These notes report only estimates from a machine-learned model of what the named methods would give, not calculations or measurements. Some random noise has been added.

In this work, the interfacial segregation energy for an extra Pt atom between lattice sites at the interface of Ge(111) with an overlayer of ZrGe2 (remark: an idealized interface) at the ML-estimated r2SCAN level is about -2.52 eV.
For the interfacial segregation energy (energy at the preferred interface site, taking the semiconductor interior as zero) of a single Ge atom replacing Si placed at the La-on-Si(110) interface (remark: an idealized interface), ML-estimated r2SCAN yields -0.2 eV.
The solute segregation energy (energy with the dopant at its preferred interface site less that with it in the semiconductor) for substitutional Sb located at the Si(001)/amorphous Al2O3 boundary (remark: an idealized interface; a learned potential made the glass), according to ML-estimated r2SCAN, is -0.6 eV.
Q: What is the ML-estimated r2SCAN segregation energy per atom (most stable interface position minus a position inside the semiconductor) for a single Cl interstitial at the interface that Ge(001) forms with Lu3Si5 (remark: an idealized interface)? A: -4.4 eV.
With the ML-estimated r2SCAN functional, the best-site segregation energy for Al at a site normally held by Ge at the interface of LaGa2 (relaxed from COD 8101139) on Ge(001) (remark: an idealized interface) works out to -0.9 eV.
Density functional theory with ML-estimated r2SCAN puts the best-site segregation energy (interface minus semiconductor interior) for C substituting for Si at the plane of contact between amorphous Si0.7Ge0.3O2 and Si(001) (remark: an idealized interface; a learned potential made the glass) at -0.8 eV.
Within ML-estimated r2SCAN, the bulk-to-interface transfer energy (dopant energy at the best interface site minus that in the semiconductor) for an extra Mn atom between lattice sites in the interfacial region of amorphous HfSiO4/Si(001) (remark: an idealized interface; a learned potential made the glass) comes to about 0.2 eV.
Here the segregation energy for As occupying one Si site located at the Si(001)/Ti3Cu4 boundary (remark: an idealized interface) is given by ML-estimated r2SCAN as -1.3 eV.
Q: What is the ML-estimated r2SCAN interface segregation energy (lowest-energy interface site minus semiconductor bulk site) for one N atom in place of a host Ge atom placed at the ZrSi-on-Ge(001) interface (remark: an idealized interface)? A: -4.1 eV.
